Learned estimates of DFT results for real and hypothetical materials (not simulated directly).

With ML-r²SCAN, we obtain for Sc₂LaCa₂BaCl₆ (P4₂/n) (remark: without LO-TO splitting) a highest-frequency Γ mode without LO–TO splitting of 269 1/cm.